## Ga₂AsP (110) with an Ir₂Si overlayer
ML-DFT (r2SCAN) results
γ_int: 0.77 J/m²

## CeZr₁₁O₂₄ (cerium zirconium oxide) (P1, triclinic)
ML-DFT (r2SCAN) results
bulk elastic modulus: 196 GPa

## intermetallic BaRh₂Zn₅ (Immm, orthorhombic), (100) slab
ML-DFT (r2SCAN) results
electron work function: 3.54 eV

## tetragonal NiSi₃P₄ (100) on cubic BaSe (100)
ML-r2SCAN+rVV10 with HSE06 band edges results
valence band offset ΔEv (positive if lower in BaSe): 1.09 eV

## arsenic dioxide (Pnma, orthorhombic), fluorine-for-oxygen substitution (FO), at the defect's most favorable μ limit
ML-r2SCAN+rVV10 with HSE06 band edges results
remark: further charges may be stable
defect formation enthalpy with the Fermi energy at midgap: 0.88 eV

## La₄Sc₂AlAg₂Ge₃ (P6̄m2, hexagonal), (202̄1) slab
ML-DFT (r2SCAN) results
surface formation energy: 1.02 J/m²

## Mg₂CdZnS₄ (magnesium cadmium zinc sulfide) (I4̄2m, tetragonal)
ML-hybrid DFT (HSE06) results
electronic contribution to the dielectric constant: 4.42

## amorphous Te72La24Al4 oxide
ML-r2SCAN+rVV10 results
remark: a learned potential made the glass
elastic modulus: 45.4 GPa

## Ba₂NAt (R3̄m, rhombohedral)
ML-r2SCAN+rVV10 results
hole effective mass mh*: 1.94 m₀

## ZnSe (001) with a Lu₃Si₅ overlayer
ML-DFT (r2SCAN) results
γ_int: -0.44 J/m²

## CsGdMgS₃ (cesium gadolinium magnesium sulfide) (Cmcm, orthorhombic), chlorine-for-sulfur substitution (ClS)
ML-DD-RSH-CAM results
remark: further charges may be stable
charge-state transition level (+/0) referenced to the VBM: 4.27 eV

## AlTeI (C2/m, monoclinic)
ML-r2SCAN+rVV10 results
formation energy per atom: -0.63 eV per atom

## Ba2OPd2Pt7 (R-3m)
ML-DFT (r2SCAN) results
Drude plasma frequency: 3.14 eV

## ZnTlF₃ (zinc thallium fluoride) (P6₃/mmc, hexagonal), (101̄1) slab
ML-DFT (r2SCAN) results
valence band maximum below the vacuum level: 6.53 eV

## CaCd₄F₁₀ (calcium cadmium fluoride) (I4/mmm, tetragonal)
ML-DFT (r2SCAN) results
hole effective mass mh*: 4.0 m₀

## La₃LiGeS₇ (P6₃, hexagonal)
ML-DFT (r2SCAN) results
static dielectric constant κ: 15.8